ML-r²SCAN+U gives Ca₃V₅O₁₂ in R3̄c, no. 167 a predicted band-gap energy of 0.41 eV.

ML-r²SCAN+rVV10 predicts that Zr₂As₂O₇ in P1̄, no. 2 has a valence-band hole effective mass of 3.7 m0.

ML-r2SCAN predicts that amorphous W₅₅Cu₂₇N₉Hf₉ (remark: a learned potential made the glass) has a formation energy of 0.22 eV per atom.

ML-r²SCAN+rVV10 predicts that a (0 1 0)-oriented Sr₃Ag₂In₃ surface in Cmcm, no. 63 has an E_vac − EF of 2.72 eV.